| Formula | Space group | Theory | Phonon-limited resistivity at 300 K [μΩ cm] |
|---|---|---|---|
| WSi | Cmcm | ML-PBEsol with spin–orbit coupling | 28 |
| PdAg6 | R-3m | ML-DFT (r2SCAN) | 2.6 |
| La4Zr9Ni3As3PdN2 | Cmcm | ML-DFT (r2SCAN) | 109 |
| SmRu2Si2 | Pnma | ML-DFT (PBEsol) | 50 |
| K3GaAl8 | I-4m2 | ML-DFT (r2SCAN) | 36 |
| MgLa2Sb | Fm-3m | ML-DFT (r2SCAN) | 68 |
| LiSc4Al3Co2Rh2 | I-4m2 | ML-DFT (r2SCAN) | 34 |
| Zr2CuGe | I-4m2 | ML-DFT (PBEsol) | 64 |
| Ca4Mg | C2/m | ML-PBEsol with spin–orbit coupling | 19 |
| Mn3N | P6322 | ML-DFT (r2SCAN) | 70 |
| Ti3Cu4B | Pn-3 | ML-DFT (r2SCAN) | 96 |
| SrZnSn5 | I4/mmm | ML-PBEsol with spin–orbit coupling | 34 |